compound; space group; system; theory; remark; result
a-GeTeSe (atomic ratio Ge:Te:Se = 22:11:67); -; -; ML-r²SCAN; a learned potential made the glass; zero-frequency dielectric constant 9.4
ZnO(000-1) covered by Er; -; -; ML-r²SCAN; -; interface energy E_int -7.10 J/m2
Cs₂TcO₃F₃; Cmc2₁; -; ML-r2SCAN+rVV10, without spin-orbit coupling, over all directions; -; average electron effective mass 14.5 m_e
BaRa₂Ru₆O₁₂; C2/m; -; ML-r²SCAN; -; orientation-averaged linear expansion coefficient α(300 K) 8.0 ppm/°C
ZnFe₉Co₃Ni₃N₄; P6₃/mmc; -; ML-r²SCAN; -; G-modulus 80 GPa
Pnma Cr3C(001) on Fm-3m MgO(100); -; -; ML-r2SCAN+rVV10 with HSE06 band edges; this method failed a lab check; Ec − EF at the interface 2.38 eV
Zr₄GaN₂; Cmcm; -; ML-r2SCAN+rVV10; -; estimated E_gap 0.00 eV
TiVGe2O6; I4/mcm; -; ML-HSE; -; optical dielectric constant 4.86
ordered Al₀.₇₅In₀.₀₆₂₅Ga₀.₁₈₇₅As(100) slab; P-43m; -; an ML model of the study of adsorption in HSE06 (starting from r2SCAN's structures); -; E_ads(O) from HSE06 -0.07 eV
ZnO(11-20) [P6₃mc] with a BaF₂(111) [Fm-3m] overlayer, fit 3; -; -; ML-r2SCAN+rVV10 with HSE06 band edges; -; VBO (BaF₂ − ZnO) -2.99 eV
Ca4Ni3O10; P21/c; (11-1) surface; ML-r²SCAN; -; ΔE_O* (r2SCAN) 1.80 eV
Re₇Ir; Fm-3m; Re–Ir exchange defect, charge: 0; ML-r²SCAN; -; antisite pair formation energy (nearby sites) -0.01 eV
3C-SiC(110) covered by Sc₃RuC₄; -; -; ML-r2SCAN with HSE06 band edges; this method failed a lab check; Ec − EF at the interface 0.46 eV
DyScBSbO6; C2/c; at 300 K; ML-r²SCAN; -; lattice thermal conductivity without isotope scattering 2.71 W/mK
LaIn₂Bi₂; P6₃/mmc; -; ML-r2SCANh; -; estimated E_gap 0.00 eV
Y₂NiZn; Amm2; -; ML-r²SCAN; -; intraband plasma frequency 3.54 eV